bilayer Ac2Te5 by ML-r2SCAN+rVV10 (remark: this method failed a lab check) -> work of separation W_sep 0.351 J/m²
CoPt₆Zn in P4/mmm, no. 123 by ML-DFT-r2SCAN -> shear modulus of elasticity 84 GPa
cubic TiPtGe(110)/tetragonal ZnSnAs₂(110) junction by ML-r2SCAN+rVV10 (remark: this method failed a lab check) -> W_sep 2.44 J/m²
CaMn₂O₄ in P6̄, no. 174 by ML-r2SCAN+U -> estimated energy gap 1.65 eV
Mg₂Ti₅NbMo₆Ir₆ in C2/m, no. 12 by ML-DFT-r2SCAN -> shear modulus of elasticity 108 GPa
Li4BaP2 in R-3m, Li vacancy by ML-DFT-HSE06 (remark: further charges may be stable) -> acceptor ionization energy (0/-) 0.06 eV
amorphous Si₀.₂₂C₀.₅₃O₀.₀₄H₀.₂₁ (mass density 1.690 g cm⁻³) by ML-r2SCAN+rVV10 (remark: a learned potential made the glass) -> modulus of elasticity 77 GPa
Pd₃InSn(011̄2) slab in R3̄m, no. 166 by ML-DFT-r2SCAN -> work function 4.43 eV
CsAs₂Te₄ in P1, no. 1, temperature: 300 by ML-r2SCAN+rVV10 -> average lattice thermal conductivity κL at room temperature without isotope scattering (Boltzmann transport equation, r2SCAN) 0.246 W/m-K
KLiCdS2 in I-4m2 by ML-DFT-r2SCAN -> average electron effective mass 0.29 m_e
AgCuBeSiTe₄ in I4̄, no. 82, H interstitial (Hᵢ) by an ML model of the study of a defect (r2SCAN, against HSE06's band edges) (remark: further charges may be stable) -> formation energy of the defect with the Fermi level at mid-gap, under growth conditions that favour it 1.55 eV
junction between In₀.₁₂₅Al₀.₆₈₇₅Ga₀.₁₈₇₅N and Ga₀.₁₂₅Al₀.₈₇₅N, coherently strained to (0001)-oriented GaN by ML-HSE06+SOC (remark: this method failed a lab check) -> electron barrier from the first layer into the second layer 0.75 eV